Properties predicted by machine learning (not calculations):

| Formula | Symmetry | Method | Absorption threshold for vertical transitions at α = 1 μm⁻¹ [eV] |
|---|---|---|---|
| triclinic C10H11MgNO8 | P-1 | ML-r2SCAN+rVV10 shifted to the HSE06 gap | 3.9 |
| orthorhombic Sr2BeSiS5 | C2221 | ML-r2SCAN+rVV10 shifted to the HSE06 gap | 4.1 |
| tetragonal KFr2I3 | I4/mmm | ML-r2SCAN+rVV10 shifted to the HSE06 gap | 4.6 |
| MgHfI3Cl3 | R3 | ML-r2SCAN+rVV10 shifted to the HSE06 gap | 3.5 |
| rhombohedral VIn2SnCl6 | R3 | ML-r2SCAN+rVV10 shifted to the HSE06 gap | 3.0 |
| Tl2YInBr6 | R3 | ML-r2SCAN+rVV10 shifted to the HSE06 gap | 3.6 |
| RbTlCl2 | P4/mmm | ML-r2SCAN+rVV10 shifted to the HSE06 gap | 3.7 |
| orthorhombic Mg3Mo2O7 | Fmmm | ML-r2SCAN+U shifted to the HSE06 gap | 2.1 |